These calculated values have been blurred a little, so none is exact

According to approximate HSE06, B on Al's site next to interstitial H in wurtzite AlN (P63mc) has a (+1/-1) defect level above the top of the valence band of 3.57 eV.
At the approximate HSE06 level, Si on B's site next to a vacancy of N in BN (F-43m) shows a (-1/-2) defect level above the top of the valence band of 4.62 eV.